Zn5Bi2 (P42/nmc) by ML-r2SCAN => plasma frequency ω_p 5.79 eV
SrLaAlTcO6 (P2/m), O migration by the vacancy mechanism, charge: -2, path: the easiest by ML-r²SCAN on a learned potential's paths => migration energy ΔE_m 0.80 eV
Ge3Zr2O25As6 (P-31c, #163) by ML-r2SCAN => predicted VBM–CBM gap 4.39 eV
amorphous SiAlOxNy (Si:Al = 66:34, O:N = 24:76) by ML-r²SCAN with HSE06's shift (remark: a learned potential made the glass; this method failed a lab check) => predicted Tauc-plot optical bandgap 4.74 eV
Cs3Cu2PdCl7 (P2/m) by ML-r²SCAN and r²SCAN+rVV10 => electronic contribution to the dielectric constant 3.80
Ni3TmSi2(001) surface (C2/m, #12) by an ML model of the study of adsorption in HSE06+D4 (starting from r²SCAN+rVV10's structures) => adsorption energy of oxygen from HSE06 with the D4 dispersion correction -1.77 eV
MgCrGe2O6 (P21/c) by ML-r²SCAN+U => hole effective mass 13.2 m0
Sc4BSe3 (Cmmm, #65) by ML-HSE06 => predicted VBM–CBM gap 0.00 eV
film of VN(100) on NaLuS2(10-14), coincidence cell 2 by ML-r²SCAN+rVV10 with HSE06 band edges (remark: this method failed a lab check) => n-type Schottky barrier height 1.08 eV
InAlAs (In fraction 0.75)/In0.125Al0.3125Ga0.5625As heterostructure on a (001) AlAs substrate by ML-HSE06 with spin–orbit coupling (remark: this method failed a lab check) => ΔE_v (In0.75Al0.25As relative to In0.125Al0.3125Ga0.5625As) 0.24 eV
SnGaZnSb3 (C2221, #20) by ML-r²SCAN+rVV10 => shear modulus 29.0 GPa
HfRbO4 (P4/nbm, #125) by ML-r²SCAN+rVV10 and PBEsol => ε(0) 8.9
C30H30O6S2 (Cc) by ML-r²SCAN+rVV10 => hole effective mass 10.8 m0
Ca3La3Pt4 (R-3) by ML-r²SCAN+rVV10, quasi-harmonic to first order => r2SCAN-calculated average linear thermal expansivity at T = 300 K 12.1 10⁻⁶/K
amorphous Ge0.52Y0.34Ta0.14O1.9 by ML-r²SCAN+rVV10 (remark: a learned potential made the glass) => E-modulus 87 GPa
Be2HfC2 (P-3m1, #164) by ML-r2SCAN => shear modulus 219 GPa
NbHfTe (P4/nmm, #129) by ML-r2SCAN => predicted VBM–CBM gap 0.00 eV
I41md TaAs(101) on Cmc21 Rb2S3(110) by ML-r²SCAN+rVV10 (remark: this method failed a lab check) => work of separation 1.18 J m-2
TiMnSn2Ir2Al2 (P-4m2) by ML-r2SCAN => shear modulus 52 GPa
Hg2InMnCe2Te7 (P-1, #2) by ML-HSE06 => predicted VBM–CBM gap 0.12 eV
amorphous Si60Sc26Ti14 oxynitride with 37% N by ML-r2SCAN (remark: a learned potential made the glass) => E_form -2.38 eV atom⁻¹
BiAl0.25Sc0.75O3/Na0.5Ag0.5TaO3 heterostructure on a (001) Y0.5Bi0.5Ga0.75Lu0.25O3 substrate by an ML model of a dielectric-dependent hybrid with spin–orbit coupling (remark: this method failed a lab check) => ΔE_v (BiAl0.25Sc0.75O3 relative to Na0.5Ag0.5TaO3) 0.41 eV
LiAuGe2Cl6 (Pa-3), (100) surface by ML-r2SCAN => ionization potential (IP) 7.60 eV
Er/ZnO(0001) by ML-r2SCAN => energy per unit interface area -7.10 J m-2